crystalline MoRe deposited on a-Al<sub>2</sub>O<sub>3</sub>, with 4.5 interfacial O atoms per nm²; ML-r²SCAN (remark: a learned potential made the glass); work of separation with slabs frozen at the interface geometry 2.03 J m⁻²
crystalline Mo<sub>3</sub>TaC<sub>4</sub> deposited on a-ZrO<sub>2</sub>, with 4.5 interfacial O atoms per nm²; ML-r²SCAN (remark: a learned potential made the glass); work of separation with slabs frozen at the interface geometry 3.25 J m⁻²
largely disordered Ir3Ag on amorphous ZrO2; ML-r²SCAN (remark: a learned potential made the glass); work of separation with slabs frozen at the interface geometry 1.50 J m⁻²
crystalline NbAlC<sub>2</sub> deposited on a-Al<sub>2</sub>O<sub>3</sub>, with 4.5 interfacial O atoms per nm²; ML-r²SCAN (remark: a learned potential made the glass); work of separation with slabs frozen at the interface geometry 2.63 J m⁻²
AlW deposited on a-HfO<sub>2</sub>; ML-r²SCAN (remark: a learned potential made the glass); work of separation with slabs frozen at the interface geometry 2.19 J m⁻²
AlRu deposited on a-Al<sub>2</sub>O<sub>3</sub>, with 4.5 interfacial O atoms per nm²; ML-r²SCAN (remark: a learned potential made the glass); work of separation with slabs frozen at the interface geometry 2.58 J m⁻²
crystalline TiAlN<sub>2</sub> deposited on a-Al<sub>2</sub>O<sub>3</sub>; ML-r²SCAN (remark: a learned potential made the glass); work of separation with slabs frozen at the interface geometry 1.66 J m⁻²
Cd<sub>3</sub>Pd deposited on a-ZrO<sub>2</sub>, with 2 interfacial O atoms per nm²; ML-r²SCAN (remark: a learned potential made the glass); work of separation with slabs frozen at the interface geometry 2.09 J m⁻²
ZnSi deposited on a-Al<sub>2</sub>O<sub>3</sub>, with 2 interfacial O atoms per nm²; ML-r²SCAN (remark: a learned potential made the glass); work of separation with slabs frozen at the interface geometry 1.92 J m⁻²
Y<sub>3</sub>Nb deposited on a-Al<sub>2</sub>O<sub>3</sub>; ML-r²SCAN (remark: a learned potential made the glass); work of separation with slabs frozen at the interface geometry 3.91 J m⁻²
largely disordered LaPt deposited on a-Al<sub>2</sub>O<sub>3</sub>; ML-r²SCAN (remark: a learned potential made the glass); work of separation with slabs frozen at the interface geometry 3.05 J m⁻²
W deposited on a-ZrO<sub>2</sub>; ML-r²SCAN (remark: a learned potential made the glass); work of separation with slabs frozen at the interface geometry 3.20 J m⁻²
crystalline AgRu deposited on a-Al<sub>2</sub>O<sub>3</sub>, with 4.5 interfacial O atoms per nm²; ML-r²SCAN (remark: a learned potential made the glass); work of separation with slabs frozen at the interface geometry 1.89 J m⁻²
Hf<sub>3</sub>Ir deposited on a-ZrO<sub>2</sub>, with 4.5 interfacial O atoms per nm²; ML-r²SCAN (remark: a learned potential made the glass); work of separation with slabs frozen at the interface geometry 4.27 J m⁻²
Sb<sub>3</sub>Pd deposited on a-ZrO<sub>2</sub>; ML-r²SCAN (remark: a learned potential made the glass); work of separation with slabs frozen at the interface geometry 0.22 J m⁻²
LaSn deposited on a-ZrO<sub>2</sub>; ML-r²SCAN (remark: a learned potential made the glass); work of separation with slabs frozen at the interface geometry 2.81 J m⁻²
Ga<sub>3</sub>Os deposited on a-SiO<sub>2</sub>; ML-r²SCAN (remark: a learned potential made the glass); work of separation with slabs frozen at the interface geometry 0.21 J m⁻²
OsCd deposited on a-Al<sub>2</sub>O<sub>3</sub>; ML-r²SCAN (remark: a learned potential made the glass); work of separation with slabs frozen at the interface geometry 0.64 J m⁻²
Tl deposited on a-Al<sub>2</sub>O<sub>3</sub>; ML-r²SCAN (remark: a learned potential made the glass); work of separation with slabs frozen at the interface geometry 0.27 J m⁻²
LaMg deposited on a-ZrO<sub>2</sub>; ML-r²SCAN (remark: a learned potential made the glass); work of separation with slabs frozen at the interface geometry 3.26 J m⁻²
crystalline AgMn deposited on a-Al<sub>2</sub>O<sub>3</sub>; ML-r²SCAN (remark: a learned potential made the glass); work of separation with slabs frozen at the interface geometry 0.77 J m⁻²
crystalline Zr<sub>3</sub>Sc deposited on a-Al<sub>2</sub>O<sub>3</sub>; ML-r²SCAN (remark: a learned potential made the glass); work of separation with slabs frozen at the interface geometry 4.22 J m⁻²
largely disordered BeZn deposited on a-ZrO<sub>2</sub>, with 2 interfacial O atoms per nm²; ML-r²SCAN (remark: a learned potential made the glass); work of separation with slabs frozen at the interface geometry 3.52 J m⁻²
Ca<sub>3</sub>Sc deposited on a-HfSiO<sub>4</sub>; ML-r²SCAN (remark: a learned potential made the glass); work of separation with slabs frozen at the interface geometry 3.02 J m⁻²